Estimated by a model fitted to DFT

Formula  Symmetry  Case  Functional  Result
β-Si3N4  -  first-neighbour pair formed by Hf on the Si sublattice and Sn occupying one Si site  estimated HSE06  binding energy (positive if they attract) (Hf_Si(0) + Sn_Si(0) → Hf_Si–Sn_Si(0)) -0.1 eV
monoclinic HfO2  -  F occupying one O site and one Nb atom in place of a host Hf atom on neighbouring sites  surrogate HSE06  charge-conserving binding energy for F_O(+1) + Nb_Hf(-1) → F_O–Nb_Hf(0) 0.44 eV
wurtzite AlN  P63mc  vacancy of Al next to a vacancy of Al  ML-predicted HSE06  binding energy (positive if they attract) (v_Al(+1) + v_Al(+1) → v_Al–v_Al(+2)) 0.52 eV
monoclinic ZrO2  -  C at a Zr site paired with substitutional S on the O sublattice  ML-HSE06  binding energy of the -4 complex 1.89 eV